Estimates, from a fitted model

ML-estimated polycrystalline Young's modulus [GPa]
Hf0.1Sb0.9: 67
Sr3TbV3O12: 99
Ba0.92Ni4Sb4.73Sn7.27: 109
Sr2ErNbO6 (Fm-3m): 198
P6Al: 94
yttrium difluoride: 98
Zr2Nb3C2N3: 426
Al13Pt126: 199
Ti0.9Al0.1N: 452
Ga0.95Sn0.05Fe3: 146
As3SbCO4F8: 20.8
Er2CoB4: 281
K2Sn4O9 (C2/m): 122
KAlNb2O7: 137
GaBSn: 123
Al0.8Co6.29Ni0.03W0.88: 264
Sn3Mg2: 41.3
SrTa2Ga4Tb2O15: 173
Ag2S0.94Se0.06: 27.4
HfC0.485Al0.485: 247
CaAl6: 79
In6As: 33.9
Cu6Si5: 152
Ti0.36Ta0.387Nb0.043V0.21C: 498
RbGdH2Mo2O9: 51
Sc2(FeSi)3: 236
Fe1.7751Co0.0549V0.92Al1.25: 259
AlCMo3: 282
Hf0.2Nb0.8B2: 540
ScFe4Sb12: 137
Ti0.2Nb0.8C: 499
Hf7Nb3C7N3: 464